compound, symmetry, functional, result
LaAlGe, P3m1, ML-r²SCAN, lowest plasmon 14 eV
HfIr2NbSn4, No. 99, ML-r²SCAN, reflectance (450 nm) 50 %
Ba3Be2Na2P5, No. 4, ML-r²SCAN, elastic constant (C33) 70 GPa
Bi4Sb3Te, No. 160, ML-r2SCAN+rVV10, reflectance (550 nm) 84 %